A fitted model's guesses (not first-principles results):

We ran ML-r2SCAN+rVV10 on Ge₇H₃NF₂ (P1) and found that its electron effective mass is 0.5 electron masses.
We ran ML-r2SCAN+U on Sc2Fe4O9 (Cc) and found that its electron effective mass is 15 electron masses.
When C30H46 (P-1) is calculated with ML-r2SCAN+rVV10, the electron effective mass is 5 electron masses.
When RbAgScBr6 (P21) is calculated with ML-r2SCAN+rVV10, the electron effective mass is 6 electron masses.
When FrRb3Sr2V8O24 (P1) is calculated with ML-r2SCAN, the electron effective mass is 16 electron masses.
We ran ML-r2SCAN on SiMgZnGe₂Se₈ (Iba2) and found that its electron effective mass is 0.5 electron masses.
We ran ML-r2SCAN on Na₃TaSe₄ (P2) and found that its electron effective mass is 1.6 electron masses.
We ran ML-r2SCAN+U on CdNi₂TeO₆ (R3) and found that its electron effective mass is 0.3 electron masses.
We ran ML-r2SCAN+rVV10 on PO₂H (P2₁2₁2₁) and found that its electron effective mass is 1.5 electron masses.
We ran ML-r2SCAN on BiZr₃₁O₆₄ (Amm2) and found that its electron effective mass is 4 electron masses.
When SrCdB2O5 (Pbca) is calculated with ML-r2SCAN, the electron effective mass is 0.5 electron masses.
We ran ML-r2SCAN on Sr₈Nd₄P₃Rh₃O₂₆ (Pmm2) and found that its electron effective mass is 1.6 electron masses.